Learned estimates of DFT results for real and hypothetical materials

Task: estimate the ML-r2SCAN+rVV10 with HSE06 band edges result for a tetragonal HfH2 (101) contact on monoclinic HfO2 (111) (remark: this method failed a lab check).
Answer: hole injection barrier 4.48 eV

Q: What does ML-r2SCAN+rVV10 with HSE06 band edges give for a D019 Ti3Al (0001) contact on cubic Ge (100) (remark: this method failed a lab check)?
A: The hole injection barrier is 0.14 eV.

Q: What does ML-r2SCAN+rVV10 with HSE06 band edges give for Pm-3m TiRe(100) on Fdd2 Au2O3(010) (remark: this method failed a lab check)?
A: The hole injection barrier is 1.29 eV.

Task: estimate the ML-r2SCAN+rVV10 with HSE06 band edges result for Pmmn Ag3Sn(100) on P63mc AlN(11-20), fit 2 (remark: this method failed a lab check).
Answer: hole injection barrier 2.76 eV

Task: estimate the ML-r2SCAN+rVV10 with HSE06 band edges result for Fm-3m ScB12(100) on P63mc AlN(11-20) (remark: this method failed a lab check).
Answer: hole injection barrier 3.29 eV

Q: What does ML-r2SCAN+rVV10 with HSE06 band edges give for a body-centered cubic Mo (111) contact on trigonal CaMg2N2 (0001) (remark: this method failed a lab check)?
A: The hole injection barrier is 1.73 eV.

Task: estimate the ML-r2SCAN+rVV10 with HSE06 band edges result for a hexagonal Mg (0001) contact on rhombohedral NaInSe2 (01-12) (remark: this method failed a lab check).
Answer: hole injection barrier 1.88 eV

Q: What does ML-r2SCAN+rVV10 with HSE06 band edges give for a trigonal NiTe2 (0001) contact on chalcopyrite MgGeP2 (101), lattice match 2 (remark: this method failed a lab check)?
A: The hole injection barrier is 0.87 eV.

Task: estimate the ML-r2SCAN+rVV10 with HSE06 band edges result for a hexagonal Tm (0001) contact on cubic ZrO2 (110) (remark: this method failed a lab check; 4f levels left out).
Answer: hole injection barrier 4.49 eV

Q: What does ML-r2SCAN+rVV10 with HSE06 band edges give for a hexagonal MoC (10-10) contact on cubic CdSe (110), lattice match 2 (remark: this method failed a lab check)?
A: The hole injection barrier is 1.68 eV.

Q: What does ML-r2SCAN+rVV10 with HSE06 band edges give for a face-centered cubic Pt (100) contact on cubic SrTe (100) (remark: this method failed a lab check)?
A: The hole injection barrier is 1.35 eV.

Q: What does ML-r2SCAN+rVV10 with HSE06 band edges give for Fm-3m ZrC(100) on Cmcm BaPdS2(010) (remark: this method failed a lab check)?
A: The hole injection barrier is 1.00 eV.

Task: estimate the ML-r2SCAN+rVV10 with HSE06 band edges result for a 3C-Ag (110) contact on orthorhombic Sb2S3 (100) (remark: this method failed a lab check).
Answer: hole injection barrier 1.45 eV

Task: estimate the ML-r2SCAN+rVV10 with HSE06 band edges result for Fm-3m HfN(100) on F-43m BN(110) (remark: this method failed a lab check).
Answer: hole injection barrier 3.26 eV

Task: estimate the ML-r2SCAN+rVV10 with HSE06 band edges result for a body-centered cubic Nb (100) contact on cubic InSb (110) (remark: this method failed a lab check).
Answer: hole injection barrier 0.23 eV

Task: estimate the ML-r2SCAN+rVV10 with HSE06 band edges result for R-3m PtCoO2(0001) on P-3m1 SrMg2Sb2(0001), fit 2 (remark: this method failed a lab check).
Answer: hole injection barrier 0.98 eV

Q: What does ML-r2SCAN+rVV10 with HSE06 band edges give for a face-centered cubic Pt (111) contact on cubic CdS (110) (remark: this method failed a lab check)?
A: The hole injection barrier is 1.80 eV.

Task: estimate the ML-r2SCAN+rVV10 with HSE06 band edges result for a 3C-Ag (100) contact on orthorhombic Ag2GeS3 (100) (remark: this method failed a lab check).
Answer: hole injection barrier 1.33 eV

Task: estimate the ML-r2SCAN+rVV10 with HSE06 band edges result for a CaF2-type NiSi2 (110) contact on tetragonal AgGaSe2 (101) (remark: this method failed a lab check).
Answer: hole injection barrier 1.00 eV

Q: What does ML-r2SCAN+rVV10 with HSE06 band edges give for Fm-3m Pt(100) on P63/mmc SrCuAs(10-10) (remark: this method failed a lab check)?
A: The hole injection barrier is -0.22 eV.

Task: estimate the ML-r2SCAN+rVV10 with HSE06 band edges result for Pbam Y4C5(110) on Fm-3m BaO(100) (remark: this method failed a lab check).
Answer: hole injection barrier 2.95 eV

Task: estimate the ML-r2SCAN+rVV10 with HSE06 band edges result for Cmcm SrSn(111) on P3121 AlAsO4(0001) (remark: this method failed a lab check).
Answer: hole injection barrier 5.28 eV

Task: estimate the ML-r2SCAN+rVV10 with HSE06 band edges result for a tetragonal Mo2B (001) contact on tetragonal Pb2ZrTiO6 (110) [perovskite (100)] (remark: this method failed a lab check).
Answer: hole injection barrier 2.80 eV

Q: What does ML-r2SCAN+rVV10 with HSE06 band edges give for a MAX-phase Ti2GaN (0001) contact on tetragonal AgYTe2 (001) (remark: this method failed a lab check)?
A: The hole injection barrier is 1.10 eV.

Task: estimate the ML-r2SCAN+rVV10 with HSE06 band edges result for a D019 Ti3Al (10-10) contact on cubic SrSnO3 (100) (remark: this method failed a lab check).
Answer: hole injection barrier 3.57 eV

Task: estimate the ML-r2SCAN+rVV10 with HSE06 band edges result for an orthorhombic FeAl3Si2 (001) contact on wurtz-stannite AgCd2GaS4 (100) (remark: this method failed a lab check).
Answer: hole injection barrier 1.95 eV

Task: estimate the ML-r2SCAN+rVV10 with HSE06 band edges result for a cubic TiW (100) [bcc (100)] contact on tetragonal ScVO4 (101) (remark: this method failed a lab check).
Answer: hole injection barrier 3.79 eV

Q: What does ML-r2SCAN+rVV10 with HSE06 band edges give for a rutile-type IrO2 (100) contact on tetragonal ZnCN2 (110) (remark: this method failed a lab check)?
A: The hole injection barrier is 1.60 eV.

Q: What does ML-r2SCAN+rVV10 with HSE06 band edges give for a cubic LiZn (100) contact on cubic BeSe (110) (remark: this method failed a lab check)?
A: The hole injection barrier is 2.18 eV.

Task: estimate the ML-r2SCAN+rVV10 with HSE06 band edges result for a cubic RhSi (100) contact on orthorhombic BiTaO4 (010) (remark: this method failed a lab check).
Answer: hole injection barrier 2.68 eV

Q: What does ML-r2SCAN+rVV10 with HSE06 band edges give for Fm-3m ThGe(100) on Fd-3m Si(110) (remark: this method failed a lab check)?
A: The hole injection barrier is 0.63 eV.

Task: estimate the ML-r2SCAN+rVV10 with HSE06 band edges result for an ε-Cu15Si4 (100) contact on cubic BP (100) (remark: this method failed a lab check).
Answer: hole injection barrier 0.70 eV